# Estimates from a network trained on simulations for possibly hypothetical materials (not first-principles results)

SrNiSiO4 [I4mm]; ML-r2SCAN shifted to the HSE06 gap; long-wavelength birefringence: 0.024
NaBi2SbO6 [R3]; ML-DFT (r2SCAN); r2SCAN band gap without spin-orbit coupling: 3.5 eV